Surrogate-model predictions

rutile germania, antimony-on-germanium substitution complexed with a bromine-on-oxygen substitution by ML-estimated HSE06 => association energy for Br<sub>O</sub><sup>•</sup> + Sb<sub>Ge</sub><sup>•</sup> → (Br<sub>O</sub>-Sb<sub>Ge</sub>)<sup>••</sup> (energy cost of separating the pair) -0.66 eV
Si2N2O in Cmc21, Ag on Si's site next to Te on O's site by ML-estimated HSE06 => association energy for Ag<sub>Si</sub><sup>×</sup> + Te<sub>O</sub><sup>•</sup> → (Ag<sub>Si</sub>-Te<sub>O</sub>)<sup>•</sup> (energy cost of separating the pair) 3.8 eV
bixbyite indium(III) oxide in Ia-3, No. 206, native oxygen interstitial complexed with a copper interstitial by ML-estimated HSE06 => association energy for Cu<sub>i</sub><sup>••</sup> + O<sub>i</sub><sup>•</sup> → (Cu<sub>i</sub>-O<sub>i</sub>)<sup>•••</sup> (energy cost of separating the pair) -0.23 eV
zincblende indium(III) phosphide, tellurium-on-phosphorus substitution complexed with a phosphorus-on-indium antisite defect by ML-predicted HSE06 => association energy for neutral pair from neutral constituents (energy cost of separating the pair) 0.77 eV